LiAcW₂O₈ (space group P1̄); ML-HSE06; predicted E_gap 5.3 eV
RuGe8Te2 (space group P-3m1); ML-r2SCAN; bare plasma frequency ω_pl 1.2 eV
Cs₄SrI₆(123̄2) slab (space group R3̄c); ML-r2SCAN+rVV10; surface formation energy 0.2 J/m2
amorphous Si85Y15 oxynitride with 19% N; ML-r2SCAN (remark: a learned potential made the glass); formation energy E_f -2.6 eV/atom